# Values estimated by a neural network for real and hypothetical materials (not first-principles results)

When monolayer phosphorene on Ni(110) is calculated with ML-r2SCAN+rVV10, the unrelaxed work of separation W_sep is 4.44 J m⁻². We ran ML-r2SCAN+rVV10 on monolayer α-In2Se3 (octahedral In down) on TaN(100) and found that its unrelaxed work of separation W_sep is 2.91 J m⁻².